All results below come from a machine-learned surrogate that estimates what the named method would give; none is a calculation or measurement. Some random noise has been added.

Within ML-r2SCAN, the relaxed interfacial work of separation for an interface holding 13.5 atoms of C per square nanometre between Pt(111) and CaF2(111) (fluorite structure) (remark: not checked against measurements) comes to 0.06 J/m².
Evaluating the segregation energy (energy change on moving the dopant from inside the semiconductor to its most stable interface site) for one Pt atom in an interstitial position at the buried interface of amorphous La0.8Si0.2O1.6-covered Si(001) (remark: an idealized interface; a learned potential made the glass) with ML-r2SCAN gives -0.6 eV.
For reference, the ML-r2SCAN interfacial segregation energy for Bi occupying one Si site at the buried interface of Ca-covered SiGe(110) (remark: an idealized interface) is -1.5 eV.
The ML-r2SCAN+rVV10 value of the relaxed separation energy per unit area for Sn(100) deposited over 1 ML of H on HfO2(001) (baddeleyite structure) (remark: this method failed a lab check: a work of adhesion's change between two substrates) is 0.20 J/m2.
For the In(101)/zircon-type HfSiO4(101) interface after the addition of an amount of Cl equivalent to 1.00 ML (remark: this method failed a lab check: a work of adhesion's change between two substrates), we find the ML-r2SCAN+rVV10 relaxed work of adhesion to be 0.9 J/m2.
For a system consisting of B at an interstitial site and As on the Te sublattice in adjacent positions in the zinc-blende CdTe lattice, the ML-HSE06 complex binding energy (sum of the two neutral formation energies minus that of the neutral pair) is 2.2 eV.
The ML-r2SCAN+rVV10 prediction for the film-substrate work of separation (including relaxation, with the impurity remaining on the surface where it is more stable) of the Rh(001)/polar orthorhombic hafnia-type ZrO2(100) stack with 7.8 atoms/nm² of H between the layers (remark: this method failed a lab check: a work of adhesion's change between two substrates) is 1.50 J/m².
The ML-r2SCAN value of the segregation energy per atom (most stable interface position minus a position inside the semiconductor) for S on a host lattice site at the boundary between SiGe(001) and a film of amorphous SiO1.22N0.52 (remark: an idealized interface; a learned potential made the glass) is -1.7 eV.
Evaluating the interfacial segregation energy for one Ti atom in an interstitial position located at the Si(001)/W (bcc) boundary (remark: an idealized interface) with ML-r2SCAN gives -1.97 eV.
The ML-HSE06 data give the neutral-pair binding energy (positive when the pair is more stable than its separate neutral parts) for a single Br atom replacing O and substitutional Be on the Hf site in adjacent positions in the Hf0.5Zr0.5O2 in hafnia's polar orthorhombic form, with Hf and Zr in alternate (001) planes lattice as 6.07 eV.
For a single Ru interstitial held at a vacancy with four Se on neighbouring lattice sites in Ge (remark: all defects neutral), the incremental interstitial binding energy expected from ML-HSE06 is 1.3 eV.
The ML-HSE06 prediction for the pair binding energy (neutral charge states, negative if unbound) of the first-neighbour pair formed by Ti substituting for Zr and a vacancy on the Zr sublattice in ZrSiO4 is 0.21 eV.
Entry for a single Cu interstitial adjacent to the Pt-on-Ge substitution in SiGe, ordered as zinc blende (the real alloy is random): ML-HSE06 neutral-pair binding energy = about 1.7 eV.
